Predictions of a model fitted to DFT for known or invented materials (not first-principles results).

With ML-RPBE, we obtain for the (100) surface of GaPd6ZrSe4O4 (space group P2/m) an OOH adsorption energy (RPBE) of 3.94 eV. Calculations on the (001) facet of PdAg₃F₇ (space group Cm) with ML-RPBE yield an energy of nitrogen adsorption with the revised Perdew–Burke–Ernzerhof (RPBE) functional of 2.99 eV. With an ML model of the study of adsorption in HSE06+D4 (starting from r2SCAN's structures), we obtain for the (102̄) facet of CdSr₃Si₂ (space group P2₁/c) an adsorption energy of oxygen from HSE06 with the D4 dispersion correction of -1.66 eV. Calculations on the (211) facet of Cu₄PdU (space group F4̄3m) with ML-r2SCAN meta-GGA yield a r2SCAN-calculated hydrogen adsorption energy ΔE_H of -0.64 eV. With an ML model of the study of adsorption in HSE06 (starting from r2SCAN's structures), we obtain for the (010) facet of ordered Hf₀.₅Zr₀.₅Pt (space group Amm2) a CO adsorption energy (HSE06) of -1.65 eV. With ML-r2SCAN meta-GGA, we obtain for the (111) facet of Ir (iridium) (space group Fm3̄m) a r2SCAN-calculated hydrogen adsorption energy ΔE_H of -0.53 eV. With ML-r2SCAN meta-GGA, we obtain for the (102) facet of BeMg₃Se₄ (space group I4̄2m) a r2SCAN-calculated hydrogen adsorption energy ΔE_H of 1.73 eV. With an ML model of the study of adsorption in HSE06 (starting from r2SCAN+rVV10's structures), we obtain for the (110) facet of K₂SnF₆ (potassium hexafluorostannate(IV)) (space group C2/c) a H adsorption energy (HSE06) of 1.32 eV. Calculations on the (20-25) surface of Zr2YO (space group R-3m) with ML-RPBE yield an energy of nitrogen adsorption with the revised Perdew–Burke–Ernzerhof (RPBE) functional of -3.05 eV. With ML-r2SCAN meta-GGA, we obtain for the (100) facet of W₃Si (space group Pm3̄n) a r2SCAN-calculated hydrogen adsorption energy ΔE_H of -0.94 eV. Calculations on the (101̄1) facet of SnGe₆S₈ (space group R3̄) with ML-RPBE yield an energy of carbon adsorption with the revised Perdew–Burke–Ernzerhof (RPBE) functional of 4.11 eV. With ML-RPBE, we obtain for the (011) facet of BiPaTe (space group Immm) an energy of nitrogen adsorption with the revised Perdew–Burke–Ernzerhof (RPBE) functional of -0.73 eV.